Estimated by a model fitted to DFT

formula, method, remark, W_sep [J m⁻²]
orthorhombic V₂MoO₈(010)/cubic PbS(110) interface, ML-estimated r2SCAN+rVV10, -, 0.85
CuPd(110) in contact with β-gallia-type Al₂O₃(100), ML-estimated r2SCAN+rVV10, this method failed a lab check: a work of adhesion's change between two substrates, 0.78
cubic KMgF₃(110)/orthorhombic BaCeO₃(001) interface, ML-estimated r2SCAN+rVV10, -, 0.89
cubic CdSe(110)/trigonal Er₂O₂Se(011̄1) interface, ML-estimated r2SCAN+rVV10, -, 0.43
hexagonal C(0001)/cubic TbAs(100) interface, ML-estimated r2SCAN+rVV10, -, 0.09
rhombohedral Ti₂O₃(011̄2)/cubic LaZn(100) interface, ML-estimated r2SCAN+rVV10, -, 2.15
rhombohedral NaScO₂(101̄4)/SiO₂(001) [P4₁2₁2] interface, ML-estimated r2SCAN+rVV10, -, 1.61
cubic LiGa(100)/tetragonal AgInS₂(101) interface, ML-estimated r2SCAN+rVV10, this method failed a lab check: work of separation, 1.44
cubic AuZn(110)/trigonal PtS₂(0001) interface, ML-estimated r2SCAN+rVV10, this method failed a lab check: work of separation, 0.72
cubic MgAu(111)/cubic SrF₂(111) interface, ML-estimated r2SCAN+rVV10, this method failed a lab check: work of separation, 0.61
cubic Li₃Sb(111)/cubic BeTe(111)B interface, ML-estimated r2SCAN+rVV10, -, 0.92
orthorhombic NiGe(101)/cubic Co₂FeAl(111) interface, ML-estimated r2SCAN+rVV10, -, 4.22